YIr₃Sn₂ [Pmmn, no. 59]; ML-r2SCAN meta-GGA; shear modulus 59 GPa
Y4IrSe2 [Cmcm]; ML-r²SCAN+rVV10; shear modulus 38.4 GPa
Sr₃Sc₄Ni₄Bi₃P₃ [P3̄m1, no. 164]; ML-DFT (PBEsol); shear modulus 36.6 GPa
NiV₂O₆ [P1̄, no. 2]; ML-r2SCAN meta-GGA; shear modulus 60 GPa